rhombohedral SrMg2Zn9(01-15) surface in R-3m by ML-r2SCAN meta-GGA => work function 3.69 eV
tetragonal CaLu2VTe4(1 1 0) surface in P4/mmm by ML-r2SCAN meta-GGA => work function 3.15 eV